# Learned estimates of DFT results for known or invented materials

| Crystal | Symmetry | Method | Electron effective mass [electron masses] |
|---|---|---|---|
| Na₂RuO₄ | Pnma | ML-DFT (r2SCAN) | 15.5 |